Surrogate-model predictions

Within ML-HSE06, arsenic in place of one silicon atom paired with a carbon atom at an interstitial site in α-quartz SiO2 is found to have a binding energy for As_Si(-1) + C_i(-2) → As_Si–C_i(-3) of -0.42 eV.
Within ML-estimated HSE06, a complex of substitutional antimony on the hafnium sublattice and a sodium atom at an interstitial site in hafnon, HfSiO4 is found to have an energy released by the reaction Sb_Hf(-2) + Na_i(+1) → Sb_Hf–Na_i(-1) of 1.49 eV.
Within ML-predicted HSE06, the Li interstitial immediately neighbouring a single Ga atom replacing Al in 2H-AlN (remark: shallow levels aren't counted) is found to have a +1/-1 level, VBM-referenced of 5.27 eV.
Within estimated HSE06, one Re atom in place of a host Zr atom in the first coordination shell of the N interstitial in monoclinic ZrO2 in P21/c is found to have a binding energy (Fermi level at mid-gap) of 1.25 eV.
Co interstitial [+3] in GaAs in F-43m (zinc-blende) was studied in surrogate r2SCAN, where its long-range migration barrier equals 1.14 eV.
A N atom occupying a C site next to a Co interstitial in 4H-SiC was studied in surrogate HSE06, where its charge-neutral pair binding energy equals 1.07 eV.
Within ML-estimated HSE06, a missing boron atom beside a Mg_B substitution in h-BN in P63/mmc (remark: shallow levels aren't counted) is found to have a (-1/-2) level measured from the valence band maximum of 3.75 eV.
Within ML-HSE06, a nearest-neighbor pair of interstitial Na and a Cr atom at an interstitial site in ferroelectric orthorhombic HfO2 is found to have a binding energy of the complex formed via Cr_i(-2) + Na_i(-1) → Cr_i–Na_i(-3) of 0.58 eV.
Pt on the N site paired with a N vacancy in TaN in P-6m2 (WC-type) was studied in estimated r2SCAN, where its rate-limiting migration barrier equals 4.88 eV.
Within ML-HSE06, the nearest-neighbour configuration of substitutional Zn on the Ga site and one Y atom in place of a host Ga atom in hexagonal GaN is found to have a binding energy (positive if they attract) (Fermi level at the valence band's top) of 0.12 eV.
Within ML-predicted HSE06, an O atom occupying a C site next to a F interstitial in C in Fd-3m is found to have a binding energy (positive if they attract) (between neutral defects) of 5.83 eV.
A lithium atom at an interstitial site beside hafnium replacing an aluminum atom in theta-Al2O3 in C2/m was studied in ML-predicted HSE06, where its binding energy with the Fermi level at the valence band's top equals -0.46 eV.
Within ML-estimated HSE06, a defect pair of vanadium at an interstitial site and Sc substituting for La in A-La2O3 is found to have a binding energy (positive if they attract) (Sc_La(0) + vanadium_i(0) → Sc_La–vanadium_i(0)) of 0.53 eV.
Within ML-predicted r2SCAN, Co migration by the interstitial mechanism in YF3 in Pnma (orthorhombic, charge +2) is found to have a migration barrier of 1.78 eV.
B replacing a Sc atom next to a Fe atom occupying a Sc site in cubic Sc2O3 was studied in ML-predicted HSE06 (remark: shallow levels aren't counted), where its charge transition level (+3/+2) below the conduction band minimum equals 5.39 eV.
Within ML-predicted HSE06, the Ca_Zn substitutional defect with substitutional Ti on the In site as its nearest neighbour in InGaZnO4 in P2/m (an ordered alloy) is found to have an energy lowering upon pairing, Ca_Zn(0) + Ti_In(+1) → Ca_Zn–Ti_In(+1) of 0.13 eV.